| compound | symmetry | functional | remark | result |
|---|---|---|---|---|
| CTa₂Ti | P4mm, #99 | ML-r2SCAN meta-GGA | - | bulk resistivity at room temperature 21.1 uOhm cm |
| Os(0001) on Hf-ended SrHfO3(010) (orthorhombic perovskite structure) | - | ML-r2SCAN+rVV10 | this method failed a lab check | ideal work of separation (W_sep) 1.61 J m-2 |